Values estimated by a neural network.

## Co3Ir2 (P-3m1, no. 164)
ML-r2SCAN+rVV10 results
crystal binding energy relative to isolated atoms: 5.91 eV per atom

## Ga24Ir3Ni6Ru2Y6 (P4/mmm, no. 123)
ML-r2SCAN results
lowest plasmon frequency: 15.3 eV

## IrNi7SiTa (P-3m1, no. 164)
ML-r2SCAN results
interband ε2 at 5 eV: 8.6

## Mg4V6O19 (I23)
ML-r2SCAN results
maximum longitudinal piezoelectric coefficient d33*: 10.2 pC/N

## X1 oxyorthosilicate-structured La2SiO5(100)–Ba(110) interface
ML-r2SCAN+rVV10 results
interface distance d_int: 2.36 angstrom

## CaSrS2 (P4/mmm), at 300 K
ML-r2SCAN+rVV10 results
median group velocity of heat-carrying phonons: 2.96 km s⁻¹

## Li3PO4(101)/AgScO2(01-12) junction
ML-r2SCAN+rVV10 with HSE06 band edges results
conduction band offset of Li3PO4 with respect to AgScO2: 2.47 eV

## Y5P6IrPdPt3 (Cm)
ML-r2SCAN results
Poisson's ratio (μ): 0.324

## Bi3Ca6Cl12ITe2 (C2/c, no. 15)
ML-r2SCAN+rVV10 results
formation enthalpy with spin-orbit coupling: -2.09 eV per atom

## NaS4Sc3 (P63/mmc, no. 194)
ML-r2SCAN results
minimum plasma frequency: 0.80 eV

## Fr2CaAt4 (I4/mmm)
ML-r2SCAN+rVV10 results
E: 14.9 GPa

## Sn5Te2Se3 (I4/mmm)
ML-r2SCAN+rVV10 results
universal elastic anisotropy (AU): 2.28